Estimated by a model fitted to DFT

Crystal	Method	Remark	Interfacial work of separation [J m⁻²]
P-6m2 TaN(10-11) on P63mc CdSe(0001)A	surrogate r²SCAN+rVV10	this method failed a lab check: work of separation	2.7
P63/mmc MnBi(10-10) on P6222 TaGe2(10-10)	surrogate r²SCAN+rVV10	-	1.8
tetragonal BaNb7O9 (001) grown on fcc Pt (100)	surrogate r²SCAN+rVV10	-	2.26
C2/m Sr2Ru3O10(100) on P-6c2 BaTiSi3O9(0001)	surrogate r²SCAN+rVV10	this method failed a lab check: work of separation	0.93
α-Ti3AlC2 (0001) grown on hexagonal Hf (0001)	surrogate r²SCAN+rVV10	-	4.21
hexagonal NbAu2 (10-10) grown on hexagonal Ho (10-11)	surrogate r²SCAN+rVV10	-	3.83
C49 ZrSi2 (021) grown on fcc Pt (110)	surrogate r²SCAN+rVV10	-	4.98
Pm-3m MgAg(100) on Pnma Ru2Si(001)	surrogate r²SCAN+rVV10	-	2.64
cubic GaSb (100) grown on defect chalcopyrite ZnIn2Te4 (100)	surrogate r²SCAN+rVV10	-	1.18
I4/mcm Pt3Ge(101) on C2/m Ga2O3(100)	surrogate r²SCAN+rVV10	this method failed a lab check: work of separation	0.92
tetragonal Sr2TiO4 (001) grown on zinc-blende AlSb (100)	surrogate r²SCAN+rVV10	-	1.12
tetragonal SrGa4 (112) grown on cubic LuNiSb (100)	surrogate r²SCAN+rVV10	this method failed a lab check: work of separation	1.92
orthorhombic Ni2Ge (101) grown on B27-TiB (101)	surrogate r²SCAN+rVV10	-	4.27
cubic Ba3SnO (111) grown on cubic Ge (111)	surrogate r²SCAN+rVV10	this method failed a lab check: work of separation	1.98
P63/mmc Ti2GaC(0001) on P63/mmc Tm(10-11)	surrogate r²SCAN+rVV10	-	3.36
orthorhombic PdGe (011) grown on tetragonal Ba4As2O (110)	surrogate r²SCAN+rVV10	this method failed a lab check: work of separation	1.03